ML-r²SCAN gives CCl3K11O5SSe (P-1) a shear modulus of 9 GPa.
ML-r2SCAN with HSE06 band edges gives interstitial O in C13H13N5O6 (P-1) (in the growth that favours it most) (remark: further charges may be stable) a formation energy with Fermi level in mid gap of 1.4 eV.
ML-RPBE predicts that the (0 1 0) face of intermetallic MgAu2In (Pmmn) has an adsorption energy of H by RPBE of 0.2 eV.
ML-r²SCAN gives Sc2Ti4Al3Ta3 (C2/c) a plasma frequency of 1.9 eV.
ML-r²SCAN gives melt-quenched amorphous SiLaOxNy (Si:La = 56:44, O:N = 60:40) (remark: a learned potential made the glass) a formation energy of -2.5 eV/atom.
ML-DD-RSH-CAM with spin-orbit coupling predicts that SrCaSi (strontium calcium silicide) (Pnma) has a predicted band gap of 0.8 eV.
ML-r²SCAN gives H-doped Ag at 600 K a free energy of segregation to grain boundaries of 0.0 eV.
ML-r2SCAN with HSE06 band edges gives the point defect Hf_Lu in perovskite LaLuO3 (remark: further charges may be stable) a transition level above valence band (0/-1) of 5.5 eV.
ML-r2SCAN with HSE06 band edges predicts that the point defect C_O in RbOH·H2O (Cmc21) (at the allowed chemical potentials that minimize its formation energy) (remark: further charges may be stable) has a formation energy with Fermi level in mid gap of 4.3 eV.
ML-HSEsol gives Bi8Li4O24PdSn3 (Cm) a predicted band gap of 1.6 eV.
ML-r2SCAN+rVV10 gives C2H6ClNO4Se2 (P21/c) a hole mass of 6 m_e.
ML-r2SCAN+rVV10 gives the Pd(001)/Ta-ended Ta2N(0001) interface (remark: this method failed a lab check) a work of separation of 5.8 J/m².
ML-r2SCAN, quasi-harmonic to first order predicts that O8P3Ra (P21/m) has a mean linear thermal expansion at 300 K by r2SCAN of 14 10⁻⁶/K.
ML-r2SCAN+D3 predicts that melt-quenched amorphous As0.05Sb0.14Se0.81 (remark: a learned potential made the glass) has a formation energy of 0.0 eV/atom.
ML-r²SCAN predicts that La2AuGe3 (lanthanum gold germanide) (Fmmm) has a plasma frequency of 2.6 eV.
ML-r²SCAN predicts that the (1 1 0) face of intermetallic RuPtCa2 (P4/mmm) has a surface energy of 0.9 J/m2.